Task: estimate the ML-r2SCAN+rVV10 with HSE06 band edges result for a film of tantalum(100) on sodium chloride (100), coincidence cell 2 (remark: this method failed a lab check).
Answer: electron barrier 1.17 eV

Task: estimate the ML-r2SCAN+rVV10 with HSE06 band edges result for a film of PtIn2(110) on gallium phosphide (110) (remark: this method failed a lab check).
Answer: electron barrier 1.32 eV

Task: estimate the ML-r2SCAN+rVV10 with HSE06 band edges result for a film of V6Si5(011) on xenon(110) (remark: this method failed a lab check).
Answer: electron barrier 2.48 eV

Q: What does ML-r2SCAN+rVV10 with HSE06 band edges give for a film of Ti3O(0001) on sodium iodide (100) (remark: this method failed a lab check)?
A: The electron barrier is 0.48 eV.

Task: estimate the ML-r2SCAN+rVV10 with HSE06 band edges result for a film of niobium diantimonide (20-1) on gallium selenide (0001) [P63/mmc] (remark: this method failed a lab check).
Answer: electron barrier 1.09 eV

Q: What does ML-r2SCAN+rVV10 with HSE06 band edges give for a film of LaRh2(111) on potassium azide (001) (remark: this method failed a lab check)?
A: The electron barrier is 2.29 eV.

Task: estimate the ML-r2SCAN+rVV10 with HSE06 band edges result for a film of YMg(110) on titanium dioxide (100) [P42/mnm] (remark: this method failed a lab check).
Answer: electron barrier 0.47 eV

Task: estimate the ML-r2SCAN+rVV10 with HSE06 band edges result for a film of CuAu(110) on Ca4As2S(101) [I4/mmm] (remark: this method failed a lab check).
Answer: electron barrier 0.80 eV